Machine-learning estimates, not calculations

- Pm-3m PrCd(110) on I-42m V3S(110): ML-r2SCAN+rVV10 ideal work of separation (W_sep) 2.33 J/m^2
- Pnma Co2Si(101)/P3121 Se(10-10) interface: ML-r2SCAN+rVV10 (remark: this method failed a lab check: work of separation) ideal work of separation (W_sep) 2.53 J/m^2
- I4/mcm Ta5Ge3(101)/I4/mcm Mo5Si3(101) interface: ML-r2SCAN+rVV10 ideal work of separation (W_sep) 5.6 J/m^2
- Fm-3m BaSe(100)/I4/mmm Rb2CaH4(001) interface: ML-r2SCAN+rVV10 ideal work of separation (W_sep) 0.52 J/m^2
- Imma BaAg2(011)/P-3m1 SrMg2Sb2(10-11) interface: ML-r2SCAN+rVV10 (remark: this method failed a lab check: work of separation) ideal work of separation (W_sep) 0.73 J/m^2
- Fm-3m Co2MnSi(111)/P63/mmc NiSb(10-10) interface: ML-r2SCAN+rVV10 ideal work of separation (W_sep) 2.83 J/m^2
- I-4 BAsO4(100)/Fm-3m CaTe(100) interface: ML-r2SCAN+rVV10 ideal work of separation (W_sep) 0.5 J/m^2
- I4/mmm ZrH2(101)/P21/c Ca3WO6(001) interface: ML-r2SCAN+rVV10 (remark: this method failed a lab check: work of separation) ideal work of separation (W_sep) 1.56 J/m^2
- Fm-3m Co2MnSi(110)/R-3m Ca2AsI(10-11) interface: ML-r2SCAN+rVV10 (remark: this method failed a lab check: work of separation) ideal work of separation (W_sep) 0.92 J/m^2
- P42/mnm MnF2(100) on Fm-3m LaP(100): ML-r2SCAN+rVV10 ideal work of separation (W_sep) 0.75 J/m^2
- Pnma PbBr2(001) on R-3m RbTmS2(0001): ML-r2SCAN+rVV10 ideal work of separation (W_sep) 0.26 J/m^2
- I-42d CuInS2(110) on Pnma Bi2S3(100): ML-r2SCAN+rVV10 ideal work of separation (W_sep) 0.45 J/m^2
- I4/mcm TiSb2(110) on Fm-3m NdS(100): ML-r2SCAN+rVV10 ideal work of separation (W_sep) 1.25 J/m^2
- Pm-3m ScF3(100)/Fd-3m Ge(100) interface: ML-r2SCAN+rVV10 ideal work of separation (W_sep) 0.95 J/m^2
- Pa-3 CoS2(100)/Pa-3 RuS2(100) interface: ML-r2SCAN+rVV10 (remark: this method failed a lab check: work of separation) ideal work of separation (W_sep) 1.41 J/m^2
- I-42d MgSiAs2(001)/P-3m1 CaMg2As2(10-11) interface: ML-r2SCAN+rVV10 ideal work of separation (W_sep) 0.71 J/m^2